ML-DFT-r2SCAN gives glassy SrSiScON (23.2 at.% Sr, 17.4 at.% Si, 4 at.% Sc, 37.6 at.% O and 17.7 at.% N) (remark: a learned potential made the glass) an estimated Eg including tail states of 2.63 eV. ML-r²SCAN+D3 predicts that amorphous gallium-germanium-arsenic-selenium (23 at.% Ga, 6 at.% Ge, 30 at.% As and 41 at.% Se) (remark: a learned potential made the glass) has an estimated band gap Eg excluding band-tail states of 1.64 eV. ML-DFT-HSE06 gives amorphous Si87Ta13 oxide (remark: a learned potential made the glass) an estimated Eg including tail states of 5.74 eV. ML-r²SCAN+D3 gives amorphous gallium-germanium-arsenic-tellurium (21 at.% Ga, 45 at.% Ge, 15 at.% As and 19 at.% Te) (remark: a learned potential made the glass) an estimated band gap Eg excluding band-tail states of 1.31 eV. ML-r²SCAN+D3 predicts that amorphous silicon-tellurium-selenium (14 at.% Si, 58 at.% Te and 28 at.% Se) (remark: a learned potential made the glass) has an estimated band gap Eg excluding band-tail states of 1.17 eV. ML-DFT-r2SCAN predicts that a-Si26.4Al12.4O41N20.2 (remark: a learned potential made the glass) has an estimated Eg including tail states of 3.71 eV. ML-DFT-r2SCAN gives amorphous Sc76Al14Si10 oxide (remark: a learned potential made the glass) an estimated Eg including tail states of 4.12 eV. ML-r²SCAN+D3 gives amorphous germanium-silicon-antimony-tellurium-sulfur (12 at.% Ge, 16 at.% Si, 4 at.% Sb, 52 at.% Te and 16 at.% S) (remark: a learned potential made the glass) an estimated band gap Eg excluding band-tail states of 1.26 eV. ML-DFT-HSE06 predicts that amorphous silicon-antimony-selenium-sulfur (15 at.% Si, 30 at.% Sb, 12 at.% Se and 43 at.% S) (remark: a learned potential made the glass) has an estimated band gap Eg excluding band-tail states of 2.28 eV. ML-DFT-HSE06 predicts that amorphous S26As36Se38 (remark: a learned potential made the glass) has an estimated band gap Eg excluding band-tail states of 2.38 eV. ML-DFT-r2SCAN predicts that amorphous Ga76Al24 oxide (remark: a learned potential made the glass) has an estimated Eg including tail states of 3.29 eV. ML-DFT-HSE06 gives amorphous silicon-selenium (48 at.% Si and 52 at.% Se) (remark: a learned potential made the glass) an estimated band gap Eg excluding band-tail states of 2.50 eV. ML-DFT-HSE06 predicts that glassy Ti-doped SiO2 (3 cation % Ti) (remark: a learned potential made the glass) has an estimated Eg including tail states of 5.84 eV. ML-r²SCAN+D3 predicts that amorphous Ge24Si9Sb14Se34Te19 (remark: a learned potential made the glass) has an estimated band gap Eg excluding band-tail states of 1.32 eV. ML-DFT-r2SCAN gives a-Sr18Si17.6Al4.4O59.9 (remark: a learned potential made the glass) an estimated Eg including tail states of 4.24 eV. ML-DFT-HSE06 gives amorphous gallium-tellurium-selenium (10 at.% Ga, 8 at.% Te and 82 at.% Se) (remark: a learned potential made the glass) an estimated band gap Eg excluding band-tail states of 1.76 eV. ML-DFT-HSE06 predicts that a-Si23.3Mg10Y6.8O46.1N13.8 (remark: a learned potential made the glass) has an estimated Eg including tail states of 4.57 eV. ML-r²SCAN+D3 predicts that amorphous silicon-antimony-selenium (18 at.% Si, 49 at.% Sb and 33 at.% Se) (remark: a learned potential made the glass) has an estimated band gap Eg excluding band-tail states of 1.24 eV. ML-DFT-HSE06 gives a-Ta16Si12.9Y5.9O46.3N18.9 (remark: a learned potential made the glass) an estimated Eg including tail states of 3.59 eV. ML-DFT-HSE06 gives amorphous gallium-germanium-sulfur (21 at.% Ga, 41 at.% Ge and 38 at.% S) (remark: a learned potential made the glass) an estimated band gap Eg excluding band-tail states of 1.92 eV. ML-DFT-HSE06 predicts that amorphous silicon-selenium-sulfur (28 at.% Si, 29 at.% Se and 43 at.% S) (remark: a learned potential made the glass) has an estimated band gap Eg excluding band-tail states of 3.36 eV. ML-DFT-HSE06 predicts that amorphous Al56Ta32Si12 oxide (remark: a learned potential made the glass) has an estimated Eg including tail states of 4.99 eV. ML-DFT-HSE06 gives amorphous silicon-antimony-tellurium-sulfur (12 at.% Si, 15 at.% Sb, 48 at.% Te and 25 at.% S) (remark: a learned potential made the glass) an estimated band gap Eg excluding band-tail states of 1.65 eV. ML-DFT-r2SCAN gives a-Si26.7Sr9.9O63.4 (remark: a learned potential made the glass) an estimated Eg including tail states of 4.31 eV.